Estimated by a model fitted to DFT

Q: What does ML-estimated r2SCAN+rVV10 give for Fm-3m K2PdCl6(111) on P-3m1 TiS2(0001)?
A: The work of separation is 0.25 J/m².

Q: What does ML-estimated r2SCAN+rVV10 give for half-Heusler YNiSb(110) deposited on ferroelectric orthorhombic ZrO2(110)?
A: The work of separation is 1.78 J/m².

Task: estimate the ML-estimated r2SCAN+rVV10 result for tetragonal Cu2CdSnS4(001) deposited on rock-salt LiF(100).
Answer: work of separation 0.27 J/m²

Q: What does ML-estimated r2SCAN+rVV10 give for trigonal Ag2F(01-11) deposited on tetragonal CoPt(001)?
A: The work of separation is 1.97 J/m².